# Values estimated by a neural network for materials that may not exist (not calculations)

formula  space group  theory  shear modulus [GPa]
cubic YPt4Au  F-43m, #216  ML-r2SCAN meta-GGA  75
triclinic Y2Ni4Ag3  P1, #1  ML-r2SCAN meta-GGA  41.6